Estimates, from a fitted model

For each compound: ML-estimated volume per atom [Å³/atom]; ML-estimated thermal conductivity [W/mK]; ML-estimated Young's modulus [GPa]; ML-estimated melting temperature T_m [K]
Br6C4Co11H15Si: 12.0 3.68 50 721
FeSF (P21/m): 14.7 4.36 90 1096
LaY4Al8: 22 13.4 120 1604
Bi4Si2S3O7: 16.2 1.49 90 1266
K2TaCuS4: 27 1.22 24 1089
Ba2PrMoO6: 15.5 1.77 140 2203
AgC4O2Br2H3S: 15.1 1.07 15 506
Ge9Sb3H21C6N8: 13.6 2.71 25 561